Estimated by a model fitted to DFT

- Sb₂Se₃ (100)/NaBr (110) junction: estimated r²SCAN+rVV10 separation work 0.24 J/m2
- Ti₂O (0001)/Ga₂Te₅ (101) junction: estimated r²SCAN+rVV10 (remark: this method failed a lab check: work of separation) separation work 3.32 J/m2
- HfSi (001)/Ni₂Ge (100) junction: estimated r²SCAN+rVV10 separation work 3.59 J/m2
- Mo (100)/YF₃ (010) junction: estimated r²SCAN+rVV10 (remark: this method failed a lab check: work of separation) separation work 0.78 J/m2
- CuAl (101̄)/PtGe₂ (010) junction: estimated r²SCAN+rVV10 separation work 2.16 J/m2
- Au (111)/Dy₂O₂Te (103) junction: estimated r²SCAN+rVV10 (remark: this method failed a lab check: work of separation) separation work 1 J/m2
- Os (0001)/Ti₃O (0001) junction: estimated r²SCAN+rVV10 separation work 6.29 J/m2
- α-W (100)/V₃Ge (100) junction: estimated r²SCAN+rVV10 separation work 5.44 J/m2
- GeO₂ (101) (rutile type)–Tl (0001) interface: estimated r²SCAN+rVV10 (remark: this method failed a lab check: a work of adhesion's change between two substrates) ideal work of separation (W_sep) 0.84 J/m2
- ScGe₂ (010)/AgScSe₂ (101̄2) junction: estimated r²SCAN+rVV10 (remark: this method failed a lab check: work of separation) separation work 1.47 J/m2
- PdSb₂ (100)/NbSi₂ (101̄0) junction: estimated r²SCAN+rVV10 separation work 2.13 J/m2
- SrGa₄ (112)/Cr₃C₂ (001) junction: estimated r²SCAN+rVV10 separation work 2.63 J/m2